Estimates for ideal, clean interfaces

formula & functional & remark & work of separation [J/m²] \\
\hline
rock-salt InTe(100) on top of monoclinic NdS2(100) & ML-predicted r2SCAN+rVV10 & this method failed a lab check: work of separation & 0.5 \\
Pm-3m BaSnO3(110) on F-43m CuI(100) & ML-predicted r2SCAN+rVV10 & - & 0.7 \\